Estimates, from a fitted model

For each compound: ML-estimated modulus of rigidity [GPa]; ML-estimated heat conductivity [W/mK]; ML-estimated Debye temperature [K]; ML-estimated melting point [kelvins]
Cl2O3 7.7 2.40 190 257
HfC0.564Ge0.376 110 25.8 410 2762
CeP2Ir 62 4.36 300 1931
PtF2 24 9.1 220 1049
Gd2BaFe2O7 70 3.21 420 2041
NdP2IrO8 45 3.17 390 1520
Ti6MnSiC4 130 12.5 680 2414
BaLi6Se4 25 2.32 310 1430
Cd2Ge 26 12.1 230 711
CuAs0.02Sb0.98F7 13 2.29 230 639
Sc0.95V0.05N0.87O0.11 130 9.8 740 2695
ZnSePd2Sb2 33 8.3 230 1065
YFe2Co10 62 21.6 390 1584
CaSb 23 2.09 250 1491
HgNdOSb 25 2.28 200 1415
KSrF3 23 3.16 340 1372